Machine-learning estimates, not calculations

ML-predicted r2SCAN+rVV10 run on Heusler Co₂MnSn (110)/orthorhombic lanthanum yttrium oxide (001) (remark: this method failed a lab check: work of separation) finished: work of separation = 1.96 J/m²
ML-predicted r2SCAN+rVV10 run on cubic cobalt disilicide (110)/tetragonal cobalt distannide (101) finished: work of separation = 2.16 J/m²
ML-predicted r2SCAN+rVV10 run on Ca(111) on HfO2(001) (tetragonal zirconia structure) (remark: this method failed a lab check: a work of adhesion's change between two substrates) finished: work of separation = 1.5 J/m²
ML-predicted r2SCAN+rVV10 run on cubic cadmium telluride (111)A/antifluorite beryllium carbide (111) finished: work of separation = 0.4 J/m²
ML-predicted r2SCAN+rVV10 run on platinum (111)/α-MoB-structured tungsten monoboride (112) interface (remark: this method has passed no lab check, and failed one on pairs that react) finished: work of separation = 4.35 J/m²
ML-predicted r2SCAN+rVV10 run on cubic lithium bromide (100)/tetragonal Cu₂CdSiTe₄ (103) finished: work of separation = 0.21 J/m²
ML-predicted r2SCAN+rVV10 run on cubic cadmium sulfide (100)/defect chalcopyrite zinc indium selenide (100) finished: work of separation = 0.99 J/m²
ML-predicted r2SCAN+rVV10 run on Pm-3m AuZn(110) on I41/amd WB(001) finished: work of separation = 2.46 J/m²